These calculated values have been blurred a little, so none is exact

baddeleyite-type HfO2, complex of sulfur in place of one oxygen atom and sulfur on the oxygen site / approximate HSE06 (remark: a level of S_O–S_O may be missing) / reaction energy gain for S_O(-1) + S_O(0) → S_O–S_O(-1) 0.38 eV
monoclinic ZrO2, one H atom in an interstitial position and Sc at a site normally held by Zr side by side / approximate HSE06 / fixed-charge binding energy for Sc_Zr(-1) + H_i(+1) → Sc_Zr–H_i(0) 0.59 eV
α-quartz SiO2, B on the Si sublattice with the N_O substitutional defect as its nearest neighbour / approximate HSE06 / binding energy (positive if they attract) (B_Si(0) + N_O(0) → B_Si–N_O(0)) 1.84 eV
β-SiC, V_C-V_C pair / approximate HSE06 / defect-pair binding energy for v_C(+1) + v_C(+2) → v_C–v_C(+3) -0.08 eV
wurtzite GaN, Sc in place of one Ga atom beside Mg in place of one Ga atom / approximate HSE06 / charge-conserving binding energy for Mg_Ga(0) + Sc_Ga(0) → Mg_Ga–Sc_Ga(0) -0.3 eV